Estimates, from a fitted model

Columns: ML-estimated energy of formation [eV atom⁻¹]; ML-estimated melting temperature T_m [kelvins]; ML-estimated polycrystalline bulk modulus [GPa]; ML-estimated highest zone-center phonon frequency [cm⁻¹]
SrMo2 (Fd-3m): 0.28 1600 104 260
Nd5S6: -2.4 2200 86 280
Li5InO4: -2.0 1600 86 620
NbIn1.9Cu0.1: -0.12 1400 106 230
Cr4Fe2LuPrSe11: -1.0 1400 67 280
Cs3P2Se8Tb: -1.1 1100 16.9 460
O6Ta3Zr: -2.9 2300 165 760
Li2N2O4: -1.0 520 25.7 1400
BBr4Cs: -1.2 490 8.3 640
Ca2Ge2O13Si2Yb2: -3.1 1900 125 1000
CuGe2: 0.02 740 91 250
Sr2AlNdH10: -0.50 1100 48.8 1600
CuAs0.9V0.1O5.5H4 (P-1, #2): -1.2 740 41.0 2800
NaPd2: -0.19 1300 103 250
MoS1.51Se0.49: -0.9 1500 55 460
GeNi2Zr: -0.70 1700 157 240
AuOs3: 0.29 2300 315 200
CuGa2S: -0.41 830 72 290
KAlH2CO5: -2.1 900 41.4 3000
calcium diboride: -0.39 2200 120 730
C2CdHgO6: -1.3 1100 93 1400
AuCr2: 0.03 1600 153 270
Ge5Sb2Se8: -0.30 850 27.7 280
H12I2Sr7: -0.9 1200 34.4 1100
AuCl12IRbSb: -0.77 410 10.6 410
Ni3Sn2Te2 (Pmmn, #59): -0.28 1000 67 240
V7C3: -0.50 2300 238 710
LiO6TaW: -2.6 1600 135 960
Mg2Se3O8: -1.7 990 50 860
Al3Ni: -0.41 1300 113 400
Sr0.49Ba0.51Tl5: -0.23 790 31.9 120
Mg0.58Fe0.42O: -2.4 2100 160 530